Throughout this document, values are a machine-learned model's estimates of what the named functional would produce, not calculations or measurements. Some random noise has been added.

Applied to the 1NN complex of one In atom in place of a host Si atom with one Mn atom in an interstitial position in 3C-SiC, ML-predicted HSE06 gives the pair stabilization energy (energy saved by combining two neutral defects into a neutral complex) as 2.0 eV.
Estimated defect-pair binding energy (all species neutral, positive for attraction) for an interstitial Li atom as a nearest neighbour of one Te atom in place of a host O atom in Sc2O3 (Ia-3) (ML-predicted HSE06): 0.24 eV.
As for a pair of adjacent defects in zinc-blende ZnSe comprising the As-on-Se substitution and interstitial Ru, the binding energy (neutral pair relative to its separate neutral parts, positive if bound) with ML-predicted HSE06 comes out at about 2.8 eV.
For reference, the ML-predicted HSE06 binding energy (drop in energy from two distant neutral defects to one neutral pair) for the Fe interstitial and a single Mo interstitial side by side in SnO (P4/nmm) is 0.8 eV.
If ML-predicted HSE06 is used for an added F atom on top of the layer directly beside an adsorbed W atom in monolayer MoSe2 (remark: all defects neutral), the resulting pairwise binding energy is 2.7 eV.
For a complex of a single Na interstitial and S occupying one P site at nearest-neighbour separation in GaP, ML-predicted HSE06 gives the complex binding energy (sum of the two neutral formation energies minus that of the neutral pair) as about 0.4 eV.
With exchange and correlation described by ML-predicted HSE06, the neutral binding energy (referenced to the two isolated neutral defects, positive if pairing is favoured) for In0.5Ga0.5As, with In and Ga in alternate (001) planes (the real alloy is mostly random) containing the Ag-on-Ga substitution and interstitial Fe as nearest neighbours is 1.2 eV.
For the defect-pair binding energy of one Pd atom in an interstitial position with an extra C atom between lattice sites as its nearest neighbour in wurtzite AlN (remark: all defects neutral), ML-predicted HSE06 yields 3.9 eV.
